Task: estimate the ML model of the study of adsorption in HSE06+D4 (starting from r2SCAN's structures) result for the (11-20) surface of Y2RuGa6 [R3m].
Answer: O* adsorption energy ΔE_ads (hybrid DFT, HSE06+D4) -1.44 eV

Q: What does an ML model of the study of adsorption in HSE06+D4 (starting from r2SCAN's structures) give for the (101) surface of LiMnIn4S8 [Cm]?
A: The H* adsorption energy ΔE_ads (hybrid DFT, HSE06+D4) is -0.89 eV.